formula  space group  functional  remark  result
InSb0.25As0.75/Ga0.25Al0.75Sb heterojunction grown on InP(110)  -  ML-HSE06 + SOC  this method failed a lab check  conduction band offset Ec(Al0.75Ga0.25Sb) − Ec(InAs0.75Sb0.25) 0.76 eV
La3BeGeS7  No. 173  ML-r2SCAN meta-GGA  -  K0 59 GPa